Machine-learning estimates, not calculations

ZrO2, Pd in interstitial configuration, q = +2, tetragonal; surrogate r2SCAN; migration enthalpy 1.99 eV
GaP, interstitially diffusing Se [+1], zinc-blende; estimated HSE06; energy barrier for diffusion (excluding formation) 1.24 eV
BN in P63/mmc, Cl(N) diffusing via V(N) in the +1 charge state, hexagonal; ML-predicted r2SCAN; diffusion barrier 5.65 eV
GeO2 in P3121, interstitial H diffusion, α-quartz, charge -1; ML-predicted HSE06; long-range migration barrier 0.63 eV
diamond, C-site Se with an adjacent C vacancy, q = -2; ML-r2SCAN; activation energy for migration 8.89 eV
BeO, I_O + V_O complex [+1], wurtzite; surrogate r2SCAN; migration enthalpy 5.73 eV
wurtzite GaN, interstitial W atoms with charge +4; ML-estimated r2SCAN; migration barrier 1.48 eV
SrTiO3 in I4/mcm, F interstitial in the +1 charge state, tetragonal; surrogate r2SCAN; migration barrier 1.84 eV
polar orthorhombic HfO2, +2 state of interstitial Ru; ML-estimated r2SCAN; hopping barrier for long-range diffusion 3.05 eV
SiC in P63mc, As hopping via vacancies, 4H, on C's site, paired with a vacancy of C, charge -1; estimated HSE06; migration enthalpy 4.18 eV
MgO, mobile interstitial Na in charge state +1, rock-salt; ML-r2SCAN; rate-limiting migration barrier 1.03 eV
ZnS in F-43m, Mo atom at an interstitial site with charge 0, zinc-blende; surrogate r2SCAN; hopping barrier for long-range diffusion 1.04 eV
ZnO, Zr_Zn bound to a nearest-neighbour Zn vacancy carrying total charge 0, wurtzite; estimated r2SCAN; kinetic barrier to long-range diffusion 1.44 eV
YOF in R-3m, W interstitial in the +6 charge state, rhombohedral; ML-predicted r2SCAN; kinetic barrier to long-range diffusion 2.62 eV
Si3N4 in P63/m, carbon migration by the vacancy mechanism, β-phase, on N's site, paired with a vacancy of N, charge 0; ML-estimated r2SCAN; diffusion barrier 5 eV
Si in Fd-3m, mobile interstitial Sb with charge -1, diamond-cubic; surrogate r2SCAN; migration energy 0.86 eV
InP in F-43m, Mo_i^+2, zinc-blende; ML-r2SCAN; energy barrier for diffusion (excluding formation) 1.22 eV
SnO, +1 state of Br atom at an interstitial site, tetragonal; surrogate HSE06; migration barrier 0.74 eV
Sc2O3 in Ia-3, Pd migration by the interstitial mechanism, bixbyite, charge 0; surrogate r2SCAN; energy barrier for diffusion (excluding formation) 0.91 eV
Y3Al5O12 in Ia-3d, C_O bound to a nearest-neighbour O vacancy with charge -2, garnet; ML-estimated r2SCAN; diffusion barrier 3.45 eV
fcc Ir, Pd on Ir moving with a neighbouring V_Ir; ML-r2SCAN; activation energy for migration 2.48 eV
ZnSe in F-43m, arsenic migration by the vacancy mechanism, zinc-blende, on Se's site, paired with a vacancy of Se, charge +1; ML-HSE06; rate-limiting migration barrier 1.69 eV
GaSb in F-43m, interstitial Hf, q = +2, zinc-blende; surrogate r2SCAN; migration barrier 1.41 eV
bulk 2H-WS2, mobile interstitial Si with charge 0; surrogate HSE06; activation energy for migration 1.06 eV
HfZrO4 in Pc, Cr_i [+4], ordered ferroelectric; ML-predicted r2SCAN; migration energy 2.13 eV
Al2O3 in C2/m, Sn migration by the interstitial mechanism, θ-phase, charge +2; estimated r2SCAN; kinetic barrier to long-range diffusion 1.2 eV
anatase TiO2, Be on Ti moving with a neighbouring V_Ti carrying total charge -6; ML-HSE06; hopping barrier for long-range diffusion 1.74 eV
Cu2O, +1 state of diffusing I interstitials, cuprite; ML-predicted r2SCAN; long-range migration barrier 0.4 eV
LiTaO3 in R3c, +2 state of the interstitial Be atom, rhombohedral; ML-estimated r2SCAN; long-range migration barrier 0.95 eV
CoSi2 in Fm-3m, zirconium migration by the vacancy mechanism, fluorite-type, on Si's site, paired with a vacancy of Si; ML-predicted r2SCAN; migration barrier 2.07 eV
Si2N2O in Cmc21, Ru interstitial, q = +2, orthorhombic; estimated r2SCAN; migration enthalpy 0.81 eV
GaAs in F-43m, interstitial Mg atom in the 0 charge state, zinc-blende; estimated r2SCAN; kinetic barrier to long-range diffusion 1.2 eV